Properties predicted by machine learning for possibly hypothetical materials (not simulated directly).

Hf3AlP (#63) by ML-r²SCAN → lowest plasmon energy ħω_pl 18.2 eV
Sc2CaSi (#225) by ML-r²SCAN → lowest plasmon energy ħω_pl 13.0 eV
La3Rh2Sb7 (#65) by ML-r²SCAN → lowest plasmon energy ħω_pl 14.1 eV
ScTi2Ru3 (P4/mmm) by ML-r²SCAN → lowest plasmon energy ħω_pl 10.9 eV
Al2FeIr5B2 (P4/mbm) by ML-r²SCAN → lowest plasmon energy ħω_pl 23.2 eV
Ga2Fe (#140) by ML-r²SCAN → lowest plasmon energy ħω_pl 15.8 eV
Th3Ru2Rh (#63) by ML-r²SCAN → lowest plasmon energy ħω_pl 12.6 eV
CaSc2Pd4Ga4 (#71) by ML-r²SCAN → lowest plasmon energy ħω_pl 13.1 eV
MgAl2Zn2In4Pt3 (#123) by ML-r²SCAN → lowest plasmon energy ħω_pl 13.3 eV
Sr2RhIrSn4 (#38) by ML-r²SCAN → lowest plasmon energy ħω_pl 13.2 eV
VPt2Al3 (#19) by ML-r²SCAN → lowest plasmon energy ħω_pl 19.6 eV
CdAuCo (#189) by ML-r²SCAN → lowest plasmon energy ħω_pl 10.5 eV
Hf5ScNb2Bi3As (#123) by ML-r²SCAN → lowest plasmon energy ħω_pl 17.4 eV
HfTi2NbCr2Pd18 (#4) by ML-r²SCAN → lowest plasmon energy ħω_pl 8.7 eV
YAg5Pd6 (C2/m) by ML-r²SCAN → lowest plasmon energy ħω_pl 9.5 eV
Sr2Cu3GaGe4 (P-4m2) by ML-r²SCAN → lowest plasmon energy ħω_pl 13.9 eV
YNiP2 (#129) by ML-r²SCAN → lowest plasmon energy ħω_pl 18.6 eV
Y5Sb4Te (#71) by ML-r²SCAN+rVV10 → lowest plasmon energy ħω_pl 0.8 eV
WRh2Zn (#225) by ML-r²SCAN → lowest plasmon energy ħω_pl 15.2 eV
Ba4AsMg (#10) by ML-r²SCAN+rVV10 → lowest plasmon energy ħω_pl 7.7 eV
La4AgSe3 (Pmmm) by ML-r²SCAN+rVV10 → lowest plasmon energy ħω_pl 11.3 eV
Y3O2V (P4/mmm) by ML-r²SCAN → lowest plasmon energy ħω_pl 10.4 eV
Ca4In3Si4 (#12) by ML-r²SCAN → lowest plasmon energy ħω_pl 12.8 eV
Ti7GaC8 (Fm-3m) by ML-r²SCAN → lowest plasmon energy ħω_pl 13.1 eV